1. triclinic Pd6SnNi2Cr2Li in P1: ML-r2SCAN formation energy -0.23 eV/atom
2. orthorhombic ordered CdTe0.75S0.25 in Pmn2_1: ML-r2SCAN+rVV10 formation energy -0.57 eV/atom
3. rhombohedral Mn2BGa7N10 in R3m: ML-PBEsol formation energy -0.45 eV/atom
4. hexagonal Ga2Mn3Y in P6/mmm: ML-r2SCAN formation energy -0.32 eV/atom
5. orthorhombic AlNdY in Pnma: ML-r2SCAN formation energy -0.32 eV/atom
6. monoclinic chromium(II) bromide in C2/m: ML-r2SCAN+U formation energy -0.98 eV/atom
7. monoclinic AgBa3Si2O8 in C2/m: ML-rev-vdW-DF2 formation energy -2.67 eV/atom
8. monoclinic Cd2Zn2Si17Te4S2 in C2/c: ML-HSE06 formation energy -0.17 eV/atom